Approximate values: calculated results with some random noise added.

[approximate HSE06] The binding energy of the complex (neutral defects, energy cost of separating the pair) for Ge on Si's site next to Te on Si's site in diamond cubic Si (Fd-3m) is about 0.00 eV.
The (0/-) charge transition level above the VBM obtained with approximate HSE06 for a vacancy–Si defect pair (v_{Ge}–Si_{Ge}) in diamond-cubic Ge is 0.22 eV.
The metastable (7+/6+) charge transition level above the VBM for C on O's site next to F on O's site in monoclinic ZrO2 (P21/c) (remark: C_O–F_O(+7) may not be converged), according to approximate r2SCAN, is about 2.40 eV.
For a S–N defect pair (S_{O}–N_{O}) in β-Ga2O3 (No. 12) (remark: N_O–S_O(+5) may not be converged; the host may rearrange around N_O–S_O(+5); S_O(+4) may not be converged; the host may rearrange around S_O(+4)), approximate r2SCAN gives the binding energy of the complex (N_{O}^• + S_{O}^•••• -> (N_{O}–S_{O})^•••••, energy cost of separating the pair) as about 0.90 eV.
In approximate r²SCAN+rVV10 with HSE06 band edges, the ΔEv (CaZn2As2 relative to Ge4As2Te7) associated with the trigonal CaZn2As2(0001)/rhombohedral Ge4As2Te7(0001) interface is about 0.31 eV.
Approximate HSE06 | Mn_{i} migration in rhombohedral LaAlO3 (No. 167, net charge 0, unpaired electrons: 1) | ΔEm ([1 2 -1] direction) | 2.2 eV
In approximate r2SCAN, the (2+/+) charge transition level above the VBM associated with a P–Mg defect pair (P_{C}–Mg_{Si}) in 4H-SiC is about 0.18 eV.
Result for manganese incorporated on aluminum, gallium or indium sites at the interface between In0.5Al0.5As and the In0.5Ga0.5As(001) substrate (1.44×10¹⁴/cm²), approximate r2SCAN level, segregation energy E_seg from the In0.5Ga0.5As interior: about 0.01 eV.
With exchange and correlation described by approximate HSE06, the (5+/4+) charge transition level below the CBM for a N–Al defect pair (N_{O}–Al_{Sc}) in cubic Sc2O3 (No. 206) (remark: Al_Sc–N_O(+5) can rearrange into a lower defect; the host may rearrange around Al_Sc–N_O(+5)) is about 5.34 eV.
